These calculated values have been blurred a little, so none is exact.

According to approximate PBE0, the transition level above valence band (+1/0) for Al on Zr's site next to Y on Zr's site in HfZrO4 (Pc, an ordered alloy) (remark: the host may rearrange around Al_Zr–Y_Zr(+1)) equals about 1.1 eV.
For the H(i)–Zr(Sc) complex in cubic O3Sc2 (Ia-3), approximate HSE06 gives the binding energy (positive if they attract) (between neutral defects) as about 3.31 eV.
Note on the Y(Zr)–P(Si) complex in O4SiZr (I41/amd) (remark: some electrons of P_Si(-3) may be the host's own): binding energy (positive if they attract) (Fermi level at the host's own trapped electron's level) with approximate HSE06 is about -0.3 eV.
Approximate r2SCAN (VASP, on a learned potential's structure, cutoff ev: 450, mesh ang: 32, semicore: True) puts the segregation energy per defect for a (10-11) grain boundary in Ru with C at interstitial sites 1 and 3 at -0.54 eV.
The predicted unrelaxed work of separation for single-layer GaSe/Nb(110) (remark: the sheet didn't stay whole), using approximate r2SCAN+rVV10, is 3.02 J/m².
Approximate r2SCAN+rVV10 with HSE06 band edges electron barrier from the lower sheet into the upper for monolayer PbI2 stacked on monolayer BiITe: about 0.40 eV.
We report the approximate r2SCAN vacancy formation energy for V(Ta)-mediated Si(Ta) diffusion in bcc Ta (Im-3m) as about 3.41 eV.
The value we adopt for the approximate r2SCAN with HSE06 band edges electron barrier of the Ba–CdS(10-10) interface (remark: this method failed a lab check: a barrier's change between two contacts on one III–V crystal; this method failed a lab check: a barrier's change between two nitrides or other such compounds on Si or Ge) is -0.27 eV.
Property: conduction offset (film less substrate); system: RbTmS2(10-14)/ZnSnAs2(110) (remark: 4f levels left out); approximate r2SCAN+rVV10 with HSE06 band edges value: 1.03 eV.
The entry for the TaPt2–ZnSe(001) interface (remark: this method failed its lab check) records the approximate r2SCAN with HSE06 band edges hole barrier as 1.72 eV.
System: CdP2(100)/PrOBr(001) (remark: 4f levels left out); functional: approximate r2SCAN+rVV10 with HSE06 band edges; valence offset (film less substrate): 2.97 eV.
Evaluating the shift of the band offsets (Al0.25Ga0.75N less GaN) for Cl_i at the Al0.25Ga0.75N/GaN(0001) heterointerface (2.85×10¹⁴ per cm²) (remark: a nearly equal site gives another shift) with approximate r2SCAN gives 1.1 eV.
